Task: estimate the ML-r2SCAN meta-GGA result for Mn₃In₆Co₂Sn₁₁ (space group P-3m1).
Answer: interband ε2 at 2 eV 29

Task: estimate the ML-r2SCAN meta-GGA result for Nb₂₄V₃₆Zn₅Sn₉Pd₆ (space group Cm).
Answer: interband ε2 at 2 eV 27

Q: What does ML-r2SCAN meta-GGA give for SrGeAgP (space group P4/nmm)?
A: The interband ε2 at 2 eV is 7.

Task: estimate the ML-r2SCAN meta-GGA result for YbCo2Si2 (space group I4/mmm).
Answer: interband ε2 at 2 eV 13